Surrogate-model predictions

formula & method & ideal work of separation [J m-2] \\
\hline
Nb$_2$C(100) grown on DyH$_2$(110) & ML-predicted r²SCAN+rVV10 & 2.72 \\